Machine-learning estimates, not calculations

{"compound": "N2 O1 Si2", "space_group": "Cmc21", "system": "complex formed by potassium at an interstitial site and nickel at an interstitial site", "method": "ML-predicted HSE06 hybrid DFT", "binding energy Eb for neutral pair from neutral constituents (> 0 is attractive) [eV]": 1.4}
{"compound": "m-HfO2", "system": "complex formed by chromium at an interstitial site and interstitial hafnium", "method": "estimated HSE06 hybrid DFT", "binding energy Eb for neutral pair from neutral constituents (> 0 is attractive) [eV]": 1.48}
{"compound": "monoclinic ZrO2", "space_group": "P21/c", "system": "Ta on Zr's site next to Ta on Zr's site", "method": "ML-HSE06 hybrid DFT", "binding energy Eb for Ta(Zr)^× + Ta(Zr)^× + e⁻ ⇌ (Ta(Zr)–Ta(Zr))′ (> 0 is attractive) [eV]": 0.18}
{"compound": "rhombohedral LaAlO3", "space_group": "R-3c", "system": "complex formed by beryllium on the lanthanum site and sodium on the aluminum site", "method": "ML-HSE06 hybrid DFT", "binding energy Eb for Be(La)′ + Na(Al)^× ⇌ (Be(La)–Na(Al))′ (> 0 is attractive) [eV]": 1.5}
{"compound": "θ-Al2O3", "system": "complex formed by molybdenum on the aluminum site and manganese at an interstitial site", "method": "ML-estimated HSE06 hybrid DFT", "binding energy Eb for Mo(Al)′ + Mn(i)^× ⇌ (Mo(Al)–Mn(i))′ (> 0 is attractive) [eV]": 1.23}
{"compound": "4H-SiC", "system": "complex formed by a silicon-on-carbon antisite defect and chlorine at an interstitial site", "method": "ML-predicted HSE06 hybrid DFT", "binding energy Eb for Si(C)^• + Cl(i)^• + h⁺ ⇌ (Si(C)–Cl(i))^••• (> 0 is attractive) [eV]": 1.05}
{"compound": "diamond cubic Si", "space_group": "Fd-3m", "system": "F on Si's site next to interstitial vanadium (V, which isn't a vacancy)", "method": "estimated HSE06 hybrid DFT", "binding energy Eb for F(Si)^× + vanadium(i)^• ⇌ (F(Si)–vanadium(i))^• (> 0 is attractive) [eV]": 2.05}
{"compound": "beta-Si3N4", "system": "complex formed by carbon on the nitrogen site and carbon on the nitrogen site", "method": "ML-predicted HSE06 hybrid DFT", "binding energy Eb for EF at the VBM (> 0 is attractive) [eV]": 0.44}
{"compound": "cubic CeO2", "system": "complex formed by iodine on the oxygen site and chromium at an interstitial site", "method": "estimated HSE06 hybrid DFT", "binding energy Eb for I(O)^• + Cr(i)^•• ⇌ (I(O)–Cr(i))^••• (> 0 is attractive) [eV]": 0.12}
{"compound": "Al1 N1", "system": "complex formed by beryllium on the aluminum site and carbon on the aluminum site", "method": "ML-predicted HSE06 hybrid DFT", "binding energy Eb for Be(Al)^× + C(Al)^• ⇌ (Be(Al)–C(Al))^• (> 0 is attractive) [eV]": 0.85}
{"compound": "In1 P1", "system": "complex formed by arsenic on the indium site and rhenium on the indium site", "method": "ML-HSE06 hybrid DFT", "binding energy Eb for neutral pair from neutral constituents (> 0 is attractive) [eV]": 0.29}
{"compound": "wurtzite BeO", "space_group": "P63mc", "system": "complex formed by carbon on the oxygen site and zirconium on the beryllium site", "method": "ML-predicted HSE06 hybrid DFT", "binding energy Eb for neutral pair from neutral constituents (> 0 is attractive) [eV]": 7.93}
{"compound": "beta-Ga2O3", "space_group": "C2/m", "system": "Cu on Ga's site next to I on O's site", "method": "ML-estimated HSE06 hybrid DFT", "binding energy Eb for neutral pair from neutral constituents (> 0 is attractive) [eV]": 3.82}
{"compound": "Mg1 O1", "system": "complex formed by arsenic on the magnesium site and titanium on the magnesium site", "method": "ML-estimated HSE06 hybrid DFT", "binding energy Eb for As(Mg)^× + Ti(Mg)^• ⇌ (As(Mg)–Ti(Mg))^• (> 0 is attractive) [eV]": 0.65}
{"compound": "α-quartz SiO2", "system": "complex formed by antimony on the silicon site and interstitial oxygen", "method": "ML-HSE06 hybrid DFT", "binding energy Eb for Sb(Si)^• + O(i)′ ⇌ (Sb(Si)–O(i))^× (> 0 is attractive) [eV]": 2.18}
{"compound": "zinc-blende SiGe", "system": "complex formed by aluminum on the germanium site and beryllium on the silicon site, ordered alloy phase", "method": "ML-estimated HSE06 hybrid DFT", "binding energy Eb for EF at the CBM (> 0 is attractive) [eV]": -1.11}
{"compound": "O1 Zn1", "system": "complex formed by chlorine on the oxygen site and vanadium at an interstitial site", "method": "ML-predicted HSE06 hybrid DFT", "binding energy Eb for EF at the VBM (> 0 is attractive) [eV]": -1.56}
{"compound": "Hf1 O4 Zr1", "space_group": "Pc", "system": "complex formed by titanium on the zirconium site and lithium at an interstitial site, ordered alloy phase", "method": "ML-estimated HSE06 hybrid DFT", "binding energy Eb for EF at the CBM (> 0 is attractive) [eV]": 0.24}
{"compound": "zinc-blende ZnS", "space_group": "F-43m", "system": "complex formed by tin on the zinc site and the sulfur vacancy", "method": "estimated HSE06 hybrid DFT", "binding energy Eb for EF at midgap (> 0 is attractive) [eV]": 1.52}
{"compound": "anatase (TiO2)", "system": "complex formed by lithium on the titanium site and the titanium vacancy", "method": "ML-HSE06 hybrid DFT", "binding energy Eb for neutral pair from neutral constituents (> 0 is attractive) [eV]": 0.97}
{"compound": "2H-MoS2", "space_group": "P63/mmc", "system": "complex formed by tungsten on the molybdenum site and interstitial sulfur", "method": "surrogate HSE06 hybrid DFT", "binding energy Eb for W(Mo)^× + S(i)^× ⇌ (W(Mo)–S(i))^× (> 0 is attractive) [eV]": 0.21}
{"compound": "Ga1 In1 O4 Zn1", "space_group": "P2/m", "system": "complex formed by silicon on the oxygen site and tin on the gallium site, ordered alloy phase", "method": "estimated HSE06 hybrid DFT", "binding energy Eb for neutral pair from neutral constituents (> 0 is attractive) [eV]": 1.38}
{"compound": "cubic Y2O3", "space_group": "Ia-3", "system": "Zn on Y's site next to Zn on Y's site", "method": "estimated HSE06 hybrid DFT", "binding energy Eb for Zn(Y)′ + Zn(Y)′ ⇌ (Zn(Y)–Zn(Y))′′ (> 0 is attractive) [eV]": 0.08}
{"compound": "bixbyite In2O3", "space_group": "Ia-3", "system": "Ta on In's site next to Zr on In's site", "method": "ML-estimated HSE06 hybrid DFT", "binding energy Eb for neutral pair from neutral constituents (> 0 is attractive) [eV]": -0.57}
{"compound": "CuAu-I ordered InGaAs2", "system": "complex formed by lithium on the gallium site and silicon on the arsenic site, ordered alloy phase", "method": "ML-estimated HSE06 hybrid DFT", "binding energy Eb for EF at the VBM (> 0 is attractive) [eV]": 0.7}
{"compound": "argutite (GeO2)", "system": "complex formed by lithium at an interstitial site and manganese at an interstitial site", "method": "estimated HSE06 hybrid DFT", "binding energy Eb for Li(i)^• + Mn(i)^••• ⇌ (Li(i)–Mn(i))^•••• (> 0 is attractive) [eV]": -0.72}
{"compound": "zircon (ZrSiO4)", "system": "complex formed by copper on the silicon site and tin on the silicon site", "method": "ML-predicted HSE06 hybrid DFT", "binding energy Eb for Cu(Si)^× + Sn(Si)^× ⇌ (Cu(Si)–Sn(Si))^× (> 0 is attractive) [eV]": 0.21}
{"compound": "hexagonal La2O3", "system": "complex formed by bromine on the oxygen site and yttrium on the lanthanum site", "method": "ML-HSE06 hybrid DFT", "binding energy Eb for Br(O)^••• + Y(La)^× ⇌ (Br(O)–Y(La))^••• (> 0 is attractive) [eV]": 0.43}
{"compound": "Ga1 P1", "system": "complex formed by boron on the gallium site and silicon on the gallium site", "method": "ML-estimated HSE06 hybrid DFT", "binding energy Eb for neutral pair from neutral constituents (> 0 is attractive) [eV]": -0.04}
{"compound": "romarchite (SnO)", "system": "complex formed by lanthanum on the tin site and tantalum on the tin site", "method": "surrogate HSE06 hybrid DFT", "binding energy Eb for EF at midgap (> 0 is attractive) [eV]": 0.22}
{"compound": "Cd1 Te1", "system": "complex formed by silver on the cadmium site and beryllium at an interstitial site", "method": "ML-estimated HSE06 hybrid DFT", "binding energy Eb for Ag(Cd)′ + Be(i)^•• ⇌ (Ag(Cd)–Be(i))^• (> 0 is attractive) [eV]": 0.9}
{"compound": "Ga1 N1", "system": "complex formed by indium on the gallium site and potassium at an interstitial site", "method": "estimated HSE06 hybrid DFT", "binding energy Eb for In(Ga)^× + K(i)^• ⇌ (In(Ga)–K(i))^• (> 0 is attractive) [eV]": 0.08}